# Machine-learning estimates for possibly hypothetical materials (not simulated directly)

* Cu2BaIn2Te5 (Pbcn): ML-r2SCAN meta-GGA electronic permittivity by r2SCAN 11.0
* Cu2MnHfS4 (Pm): ML-r2SCAN and r2SCAN+rVV10 electronic permittivity 9.0